Rough figures, taken from calculations and perturbed at random

[approximate HSE06] monoclinic HfO2, Ca atom occupying a Hf site beside Ca at a Hf site (remark: the host may rearrange around Ca_Hf–Ca_Hf(0); the host may rearrange around Ca_Hf(0)): neutral complex dissociation energy = 0.39 eV